| compound | symmetry | method | static k value |
|---|---|---|---|
| AlZnPSe | P3m1 | ML-HSEsol | 9.2 |
| Al3VO6 | R-3 | ML-r2SCANh | 12.5 |